Estimated by a model fitted to DFT

Compound  Functional  Remark  Separation work [J/m²]
tetragonal SrZnF<sub>4</sub>(101) covered by trigonal CaMg<sub>2</sub>N<sub>2</sub>(10-11)  ML-r2SCAN+rVV10  -  1.57
cubic YPd<sub>3</sub>(111) covered by cubic Au(111)  ML-r2SCAN+rVV10  -  2.99
P63/mmc Hf(10-10) on Fm-3m Ar(110)  ML-r2SCAN+rVV10  this method failed a lab check: work of separation  0.18
cubic ScPt<sub>3</sub>(110) covered by orthorhombic Hf<sub>3</sub>AlN(021)  ML-r2SCAN+rVV10  -  5.2